Machine-learning estimates, not calculations

| Crystal | Theory | Remark | Ideal work of separation [J m⁻²] |
|---|---|---|---|
| cubic MgPd(111)/cubic Ti2C(111) | surrogate r²SCAN+rVV10 | - | 3.58 |
| TiN(001)/PtCoO2(01−12) stack | surrogate r²SCAN+rVV10 | this method has passed no lab check, and failed one on pairs that react | 1.99 |
| rhombohedral YOF(0001)/orthorhombic BaPdS2(110) | surrogate r²SCAN+rVV10 | - | 0.3 |
| tetragonal Nb3B2(100)/hexagonal Dy(0001) | surrogate r²SCAN+rVV10 | - | 3.48 |
| Ti(0001)/CoSi2(110) stack | surrogate r²SCAN+rVV10 | this method has passed no lab check, and failed one on pairs that react | 4.61 |
| rutile-type RuO2(110)/orthorhombic AlGaN2(110) [wurtzite (10-10)] | surrogate r²SCAN+rVV10 | this method failed a lab check: work of separation | 1.75 |
| hexagonal Zr(10-11)/cubic Ir(111) | surrogate r²SCAN+rVV10 | - | 5.67 |
| tetragonal K2MgH4(001)/rhombohedral NaHoS2(10-14) | surrogate r²SCAN+rVV10 | - | 0.65 |
| trigonal Ag2F(10-10)/tetragonal AgAlSe2(101) | surrogate r²SCAN+rVV10 | this method failed a lab check: work of separation | 1.12 |
| tetragonal AlInP2(112) [zincblende (110)]/orthorhombic BaMgF4(010) | surrogate r²SCAN+rVV10 | - | 0.86 |
| L12-ordered CuAu3(100)/orthorhombic KO(111) | surrogate r²SCAN+rVV10 | this method failed a lab check: work of separation | 0.59 |
| hexagonal HfB2(10-11)/L12 TmIn3(110) | surrogate r²SCAN+rVV10 | - | 2.46 |
| hexagonal WC(10-11)/hexagonal CdSe(0001)A | surrogate r²SCAN+rVV10 | this method failed a lab check: work of separation | 2.12 |
| body-centered cubic Ta(100)/cubic FeCo(110) | surrogate r²SCAN+rVV10 | - | 4.25 |
| cubic Mo3Ge(111)/hexagonal AlB2(0001) | surrogate r²SCAN+rVV10 | - | 4.08 |
| cubic Mo3Ga(100)/cubic Rb2O(100) | surrogate r²SCAN+rVV10 | this method failed a lab check: work of separation | 0.84 |